Estimates, from a fitted model

# ML-estimated refractive index; ML-estimated formation enthalpy [eV/atom]; ML-estimated band gap [eV]; ML-estimated highest optical mode frequency [cm⁻¹]; ML-estimated bulk modulus [GPa]
C12CuI2N4 is 1.8, 0.39, 2.5, 2600, 16
Ba2Cl2H4MnO4 is 1.7, -2.05, 4.5, 2700, 38
cubic BaCuF6Sr (Fm-3m) is 1.5, -3.43, 4.2, 520, 57
NdRhW2O7 is 2.3, -2.34, 1.7, 880, 110
NaY(GeO3)2 is 1.8, -2.55, 5.1, 890, 90
Cs2H4O6W is 1.6, -1.69, 4.6, 2600, 21